Estimates, from a fitted model

# ML-estimated thermal expansion coefficient α [10⁻⁶/K]; ML-estimated mean atomic volume [Å³]; ML-estimated maximum zone-centre phonon frequency [cm⁻¹]
Ag₂Co₂SO₆: 12.7 12.31 1026
Rb₅B₂As₃O₁₃: 26.2 16.33 1140
Ir₀.₉₅Sn₀.₀₅O₂ [Pnnm]: 4.8 10.74 778
La₂C: 7.6 26.8 321
TbCuO₃: 9.8 11.55 637
Pr₀.₉₂Y₀.₀₈: 11.3 34.4 132
Nd₃BO₆: 9.3 13.95 1047
FeCoSi2WO10: 4.9 11.85 1097
Mn2LaB2N [I4/mmm]: 11.3 12.24 843
ScPt₂C₂: 8.6 12.91 1089
Ca₃GeO₂(VO₄)₂: 8.8 13.11 929
Tb₂Ru₀.₁Ir₁.₉O₇: 6.4 11.99 689
Sr₀.₅₂Ca₀.₄₈CO₃: 18.8 12.45 1503
tribarium diphosphide: 15.9 34.8 234
Hg₃Br₄: 45.2 31.7 228
KEuSi3O8 [P-1]: 8.6 14.49 1147
YCo₁₃: 10.8 12.47 311
B5Ce2Re3: 5.8 12.97 747
Ti₃Si₀.₅₆Ge₀.₄₄C₂: 9.3 12.10 682
LaYb2Cr10: 11.3 16.36 316
Pr₂Bi₂O₉: 8.0 14.16 673
FCl: 43.4 20.0 644
Ga(FeMn)₂: 16.4 12.70 293
Ta₆Ge₂B: 7.4 15.62 482
elemental fluorine: 44.1 15.15 1108
Nb₀.₈₁Pt₀.₁₉: 7.1 17.35 268
As₈Se₀.₈S₇.₃ [C2/c]: 28.7 24.9 381
CeNd₂ZnO₆: 9.8 13.72 633
Hf₀.₁₃Ta₀.₈₇C₀.₉₄: 7.0 11.21 671
InCoO₃: 9.3 10.30 655
TiAgSn: 14.8 18.89 230
Na0.94Ti0.42Ni0.58O2: 11.7 10.81 690